{"compound": "Ca2Rh", "space_group": "I4/mcm", "method": "ML-r2SCAN meta-GGA", "free-carrier plasma energy without interband screening [eV]": 4.03}